CsBe2SbH2 (No. 160) was studied in ML-r2SCAN, where its effective electron mass in the c direction equals 0.9 m_0.

NaGd2TaO6 (No. 14) was studied in ML-r2SCAN, where its estimated minimum direct band gap with spin-orbit coupling equals 4.6 eV.